Estimates from a network trained on simulations for real and hypothetical materials (not first-principles results)

Q: What does ML-DFT (r2SCAN) give for C as a dilute alloying solute in B (Im-3m)?
A: The heat of solution from its element is 0.94 eV.

Task: estimate the ML-hybrid DFT (HSE06) result for Ta17I35Br14 (P21/m).
Answer: predicted band gap 0.94 eV

Task: estimate the ML-r2SCAN+U result for the (100) surface of IrGeF$_{6}$ (Fm-3m).
Answer: surface energy 0.15 J/m2

Task: estimate the ML-hybrid DFT (HSE06) result for SnCa$_{2}$Se$_{4}$ (C2/m).
Answer: predicted band gap 1.19 eV

Task: estimate the ML-DFT (r2SCAN) result for PdMgF$_{6}$ (P-31c) (T/K = 300).
Answer: isotopically pure lattice thermal conductivity 8.4 W/(m K)

Q: What does an ML model of a learned potential give for amorphous Si$_{0.48}$La$_{0.43}$Ti$_{0.09}$O$_{1.785}$?
A: The density is 4.33 g/cm³.

Task: estimate the ML-HSE06 with spin–orbit coupling result for the InAs$_{1-x}$P$_{x}$ (x = 0.75)–Al$_{0.625}$Ga$_{0.375}$As$_{0.875}$P$_{0.125}$ heterointerface, strained to In$_{0.375}$Al$_{0.625}$As (001) (remark: this method failed a lab check).
Answer: hole barrier from the first layer into the second 0.01 eV

Q: What does ML-DFT (r2SCAN) give for Rh$_{3}$Se$_{8}$/GaAs(110)?
A: The interface energy is 0.58 J/m².

Q: What does ML-hybrid DFT (HSE06) give for the (001) surface of SiO$_{2}$ (Pbcn) (from the bulk band edges)?
A: The ionization potential is 10.00 eV.

Q: What does ML-DFT (r2SCAN) give for C and H on each other's sites in C4H9NO2S (P-1) (charge: 0)?
A: The energy to exchange two nearby atoms is 0.95 eV.

Q: What does ML-r2SCAN+rVV10 give for amorphous Bi70Mo30 oxide (remark: a learned potential made the glass)?
A: The formation energy is -1.73 eV/atom.

Task: estimate the ML-r2SCAN+rVV10 result for ML MoSe$_{2}$ in contact with 1T-TaS$_{2}$.
Answer: unrelaxed work of separation 0.34 J/m²

Q: What does an ML model of a dielectric-dependent hybrid with spin–orbit coupling give for the β-Al$_{0.75}$In$_{0.5}$Ga$_{0.75}$O$_{3}$–β-Al$_{1.25}$In$_{0.25}$Ga$_{0.5}$O$_{3}$ heterointerface, strained to β-Al$_{1.25}$In$_{0.5}$Ga$_{0.25}$O$_{3}$ (001) (remark: this method failed a lab check)?
A: The hole barrier from the first layer into the second is 0.30 eV.

Task: estimate the ML-DFT (r2SCAN) result for the (0001) surface of BiEu$_{6}$ (P-31m).
Answer: work function 2.76 eV

Q: What does ML-DFT (r2SCAN) give for CoAl/AlN(10-10)?
A: The interface energy is 2.44 J/m².

Q: What does ML-DFT (r2SCAN) give for the (210) surface of AlCoIn$_{6}$ (Pm-3)?
A: The surface energy is 0.62 J/m2.

Q: What does ML-r2SCAN+rVV10 give for Ca$_{2}$SSe (P-3c1)?
A: The mean linear thermal expansion at 300 K is 12.9 ppm/K.

Task: estimate the ML-HSE06 with spin–orbit coupling result for the InP–In$_{x}$Ga$_{1-x}$As (x = 0.125) heterointerface, strained to GaAs (001) (remark: this method failed a lab check).
Answer: electron barrier from the first layer into the second 0.00 eV

Task: estimate the ML-r2SCAN+U and HSE06 result for YNiSeO$_{7}$H$_{3}$ (P2$_{1}$).
Answer: static dielectric constant 8.2

Q: What does ML-DFT (r2SCAN) give for the (116) surface of Zn$_{2}$Ti (I4$_{1}$/amd)?
A: The surface energy is 1.64 J/m2.

Q: What does ML-DFT (r2SCAN) give for CoAl/ZnS(110)?
A: The interface energy is 1.22 J/m².

Q: What does ML-r2SCAN+rVV10 give for Zn$_{4}$TeS$_{3}$ (R3m)?
A: The formation energy is -0.81 eV/atom.

Task: estimate the ML-HSE06 with spin–orbit coupling result for the GaP–Al$_{x}$Ga$_{1-x}$P (x = 0.8125) heterointerface, strained to GaAs (001) (remark: this method failed a lab check).
Answer: electron barrier from the first layer into the second -0.25 eV

Task: estimate the ML-r2SCAN+rVV10 result for ZrYNaS$_{4}$ (Ama2).
Answer: mean lattice thermal conductivity with one isotope of each element at 300 K by the Boltzmann equation in r2SCAN 1.89 W/(m K)

Q: What does ML-r2SCAN+rVV10 give for ZrN(100) (Fm-3m)/Sr$_{3}$GeO(100) (Pnma) (remark: this method failed a lab check)?
A: The work of separation is 0.70 J/m².

Task: estimate the ML-r2SCAN+rVV10 result for ML α-In$_{2}$Se$_{3}$ (tetrahedral In down) in contact with TiN(100).
Answer: unrelaxed work of separation 0.57 J/m²

Q: What does ML-GW (G0W0 from r2SCAN) give for LaAg3Se3 (R-3)?
A: The predicted band gap is 1.85 eV.

Q: What does ML-r2SCANh give for HfBa$_{2}$OS$_{3}$ (P3m1)?
A: The electronic permittivity is 5.13.

Q: What does ML-DFT (r2SCAN) give for the (102) surface of Zn$_{2}$OS (Pmmn) (from the bulk band edges)?
A: The ionization potential is 5.92 eV.

Q: What does ML-r2SCAN+rVV10 give for Gd$_{3}$Ga$_{5}$O$_{12}$(110) (Ia-3d)/Cs$_{2}$O(0001) (R-3m) (remark: this method failed a lab check)?
A: The work of separation is 0.88 J/m².

Q: What does ML-r2SCAN with HSE06's shift give for amorphous Ge$_{0.51}$Se$_{0.31}$S$_{0.18}$ (remark: a learned potential made the glass; this method failed a lab check)?
A: The predicted Tauc gap is 0.83 eV.

Q: What does an ML model of the study of adsorption in HSE06+D4 (starting from r2SCAN's structures) give for the (113) surface of Zr10In3C4N6 (Cmm2)?
A: The adsorption energy of O by HSE06+D4 is -1.29 eV.